Surrogate-model predictions

ML-predicted DFT-HSE06 run on CuAu-I ordered GaInAs2, Re–Re defect pair (Re_{Ga}–Re_{Ga}), ordered alloy structure (remark: shallow levels aren't counted) finished: trap level E_t − E_v (2+/+) = 0.25 eV
ML-predicted DFT-HSE06 run on tetragonal SnO2 (P42/mnm, #136), Ge diffusing interstitially, rutile, +4 charge state finished: migration barrier = 0.58 eV
estimated DFT-HSE06 run on baddeleyite-type HfO2, Na–N defect pair (Na_{Hf}–N_{i}) (remark: shallow levels aren't counted) finished: trap level E_t − E_v (3+/2+) = 0.24 eV
ML-predicted DFT-r2SCAN run on SiC (P63mc), N migration by the interstitial mechanism, 4H, charge +1 finished: migration barrier = 2.49 eV
ML-DFT-HSE06 run on wurtzite AlN, S–Sr defect pair (S_{N}–Sr_{Al}) finished: binding energy of the complex for E_F at the VBM (positive means attraction) = -0.19 eV
surrogate DFT-r2SCAN run on cubic Cu2O (Pn-3m, #224), Ge diffusing interstitially, cuprite, +2 charge state finished: migration barrier = 0.61 eV
estimated DFT-HSE06 run on wurtzite BeO (P63mc, #186), Ga–Hf defect pair (Ga_{Be}–Hf_{Be}) finished: binding energy of the complex for E_F at the CBM (positive means attraction) = 0.16 eV
ML-predicted DFT-HSE06 run on cubic Y2O3 (Ia-3, #206), Cu–Si defect pair (Cu_{Y}–Si_{Y}) (remark: shallow levels aren't counted) finished: trap level E_t − E_v (0/−) = 2.49 eV
ML-predicted DFT-HSE06 run on corundum (Al2O3), Re–Cl defect pair (Re_{Al}–Cl_{i}) (remark: shallow levels aren't counted) finished: trap depth E_c − E_t (2−/3−) = 0.33 eV
ML-DFT-HSE06 run on zinc-blende GaAs (F-43m), Al on Ga's site next to Se on As's site finished: binding energy of the complex for E_F at the CBM (positive means attraction) = 0.03 eV
estimated DFT-HSE06 run on beta-Si3N4, Sn–H defect pair (Sn_{Si}–H_{i}) finished: binding energy of the complex for Sn_{Si}^{0} + H_{i}^{+} ⇌ (Sn_{Si}-H_{i})^{+} (positive means attraction) = 0.1 eV
ML-estimated DFT-HSE06 run on rock-salt MgO, C–vacancy defect pair (C_{Mg}–V_{Mg}) (remark: shallow levels aren't counted) finished: trap level E_t − E_v (3−/4−) = 6.53 eV
estimated DFT-HSE06 run on monoclinic ZrO2 (P21/c, #14), W–H defect pair (W_{Zr}–H_{i}) finished: binding energy of the complex for W_{Zr}^{2+} + H_{i}^{+} ⇌ (W_{Zr}-H_{i})^{3+} (positive means attraction) = -0.12 eV
ML-predicted DFT-HSE06 run on tetragonal HfSiO4 (I41/amd, #141), Sn–H defect pair (Sn_{Si}–H_{i}) (remark: shallow levels aren't counted) finished: trap level E_t − E_v (+/−) = 4.33 eV
surrogate DFT-HSE06 run on zinc-blende InP (F-43m, #216), Re–Mn defect pair (Re_{In}–Mn_{i}) finished: binding energy of the complex for Re_{In}^{2+} + Mn_{i}^{+} ⇌ (Re_{In}-Mn_{i})^{3+} (positive means attraction) = -0.33 eV
estimated DFT-HSE06 run on wurtzite GaN (P63mc), In on Ga's site next to a vacancy of Ga finished: binding energy of the complex for In_{Ga}^{0} + V_{Ga}^{3-} ⇌ (In_{Ga}-V_{Ga})^{3-} (positive means attraction) = 0.09 eV